Estimates, from a fitted model

compound | ML-estimated band-gap energy [electron volts]
CuLi2I4 2.5
In0.14Ga0.86As 1.2
Ga6Li3Te10Cl 1.6
Al4BaTe7 2.3
Na4Cs2O3 3.0
As0.9P0.1SeI 1.8
HfRb2BaS4 3.5
Cu2GeSe1.25S1.75 1.4